Machine-learning estimates, not calculations

{"compound": "Ni3Sn4(100) on a Ba2TiSi2O8(110) substrate", "method": "estimated r2SCAN+rVV10", "remark": "this method failed a lab check: work of separation", "W_sep [J/m²]": 1.3}
{"compound": "PtTe2(0001) on a FeNi3(110) substrate", "method": "estimated r2SCAN+rVV10", "W_sep [J/m²]": 2.2}
{"compound": "Sr(001) on MgF2(110) (rutile structure)", "method": "estimated r2SCAN+rVV10", "remark": "this method failed a lab check: a work of adhesion's change between two substrates", "W_sep [J/m²]": 0.5}
{"compound": "VH2(111) on a CdUO4(010) substrate", "method": "estimated r2SCAN+rVV10", "remark": "this method failed a lab check: work of separation", "W_sep [J/m²]": 1}
{"compound": "cubic TaN(100) on a TaAs(103) substrate", "method": "estimated r2SCAN+rVV10", "W_sep [J/m²]": 2.1}
{"compound": "Fm-3m CoSi2(111) on P3121 BaZnO2(10-10)", "method": "estimated r2SCAN+rVV10", "remark": "this method failed a lab check: work of separation", "W_sep [J/m²]": 1.8}
{"compound": "V(110) coating on graphite-type C(0001)", "method": "estimated r2SCAN+rVV10", "remark": "this method failed its lab check", "W_sep [J/m²]": 1.8}
{"compound": "Pm(0001) on a MgS(100) substrate", "method": "estimated r2SCAN+rVV10", "remark": "this method failed a lab check: work of separation", "W_sep [J/m²]": 1.2}
{"compound": "Pt3Ge(112) on a Sb2Se3(101) substrate", "method": "estimated r2SCAN+rVV10", "remark": "this method failed a lab check: work of separation", "W_sep [J/m²]": 1.2}
{"compound": "TaIr3(111) on a PtF4(010) substrate", "method": "estimated r2SCAN+rVV10", "remark": "this method failed a lab check: work of separation", "W_sep [J/m²]": 3.3}
{"compound": "NiAl(110) coating on Sr-terminated SrMoO3(001)", "method": "estimated r2SCAN+rVV10", "remark": "this method has passed no lab check, and failed one on pairs that react", "W_sep [J/m²]": 1.2}
{"compound": "Pm-3n V3Sb(110) on Pnma Sb2S3(100)", "method": "estimated r2SCAN+rVV10", "remark": "this method failed a lab check: work of separation", "W_sep [J/m²]": 4}
{"compound": "Mg3Sb2(0001) on a CaHBr(001) substrate", "method": "estimated r2SCAN+rVV10", "W_sep [J/m²]": 0.3}
{"compound": "WN(10-10) on a Rb2PtS2(011) substrate", "method": "estimated r2SCAN+rVV10", "remark": "this method failed a lab check: work of separation", "W_sep [J/m²]": 0.6}
{"compound": "AgAlSe2(110) on an AgGaSe2(110) substrate", "method": "estimated r2SCAN+rVV10", "W_sep [J/m²]": 0.9}
{"compound": "TiN(100) on a NdOBr(001) substrate", "method": "estimated r2SCAN+rVV10", "remark": "this method failed a lab check: work of separation", "W_sep [J/m²]": 0.5}